Rough figures, taken from calculations and perturbed at random

According to approximate HSE06 hybrid DFT, the C–La complex (CO–LaHf) in ferroelectric orthorhombic hafnium dioxide has an E_bind (neutral defects, > 0 is attractive) of 3.05 eV.
At the approximate r2SCAN meta-GGA level, Li interstitial migration in 3C-silicon carbide (q = +1) shows a migration barrier for 3D percolation of 2.57 eV.